The following values are all machine-learning estimates of the named functional's results, rather than calculations or measurements. Some random noise has been added.

[ML-r²SCAN] The dopant segregation energy (best interface site relative to the semiconductor interior, negative if the interface is preferred) for the palladium hydride (relaxed from COD 1539199)/germanium(110) heterointerface hosting an extra Cl atom between lattice sites (remark: an idealized interface) is -3.1 eV.
The entry for one S atom in an interstitial position where YGa2 meets SiGe(110) (remark: an idealized interface) records the ML-r²SCAN dopant segregation energy as about -3.2 eV.
The table lists the ML-r²SCAN interfacial dopant segregation energy for an interface between tungsten digermanide and silicon(111) containing a single Fe interstitial (remark: an idealized interface) as -2.08 eV.
The interfacial segregation energy (energy at the preferred interface site, taking the semiconductor interior as zero) that ML-r²SCAN assigns to an interface between ScNi2Ga and silicon(111) containing the Zr_i defect (remark: an idealized interface) is about -2.7 eV.
The solute segregation energy (energy with the dopant at its preferred interface site less that with it in the semiconductor) that ML-r²SCAN assigns to a single Fe interstitial at an interface site in the ZrRu/germanium(111) stack (remark: an idealized interface) is -3.54 eV.
System: Si on a host lattice site at the interface that germanium(110) forms with Ni3Ge (Cu3Au type) (remark: an idealized interface); functional: ML-r²SCAN; segregation energy (negative when the best interface site is more stable than a site inside the semiconductor): about -0.7 eV.
Here the dopant segregation energy (best interface site relative to the semiconductor interior, negative if the interface is preferred) for the S-on-Ge substitution at the junction of Pt3Si and germanium(111) (remark: an idealized interface) is given by ML-r²SCAN as -2.39 eV.
With exchange and correlation described by ML-r²SCAN, the segregation energy (energy change on moving the dopant from inside the semiconductor to its most stable interface site) for Se substituting for Si where Ni3Ge meets silicon(111) (remark: an idealized interface) is about -1.40 eV.
As for an extra Zn atom between lattice sites in the interfacial region of palladium monosilicide/germanium(001) (remark: an idealized interface), the segregation energy per dopant atom with ML-r²SCAN comes out at -2.7 eV.
Turning to the Cr3Ga/silicon(111) interface with vanadium at an interstitial site (remark: an idealized interface), the ML-r²SCAN segregation energy (dopant energy at the best interface site minus that inside the semiconductor) amounts to -2.60 eV.
In this work, the energy of segregation (dopant at the optimal interface site minus dopant in the semiconductor) for an interface between rhenium (hcp) and silicon(110) containing an extra C atom between lattice sites (remark: an idealized interface) at the ML-r²SCAN level is -2.2 eV.
According to ML-r²SCAN, the minimum segregation energy (interface minus semiconductor interior, at the most favourable site) for a-Sc0.6La0.4O1.5 on silicon(001) with Bi at a site normally held by Si at the interface (remark: an idealized interface; a learned potential made the glass) equals -0.32 eV.
If ML-r²SCAN is used for an extra Pd atom between lattice sites in the interfacial region of scandium dodecaboride/silicon(001) (remark: an idealized interface), the resulting bulk-to-interface transfer energy (dopant energy at the best interface site minus that in the semiconductor) is -2.0 eV.
The interface segregation energy (lowest-energy interface site minus semiconductor bulk site) obtained with ML-r²SCAN for one Cl atom in an interstitial position sitting between the tungsten film and the germanium(110) surface (remark: an idealized interface) is about -3.3 eV.
ML-r²SCAN puts the solute segregation energy (energy with the dopant at its preferred interface site less that with it in the semiconductor) for an extra Ni atom between lattice sites at the titanium (hcp)/SiGe(110) interface (remark: an idealized interface) at -2.1 eV.
[ML-r²SCAN] The dopant segregation energy (positive if the dopant prefers the semiconductor interior to every interface site) for N at a site normally held by Si at the interface between a-Ga2O3 and Si3Ge(001) (remark: an idealized interface; a learned potential made the glass) is -1.3 eV.
We consider B on a host lattice site at the SiGe(110) face beneath a layer of gadolinium (hcp) (remark: an idealized interface), for which the ML-r²SCAN best-site segregation energy is -0.2 eV.
According to ML-r²SCAN, the segregation energy (best interface site versus semiconductor bulk, negative values favour pile-up) for a single Mo interstitial at the interface of SiGe(001) with an overlayer of a-Nb0.9Ti0.1O2.45 (remark: an idealized interface; a learned potential made the glass) equals -1.00 eV.
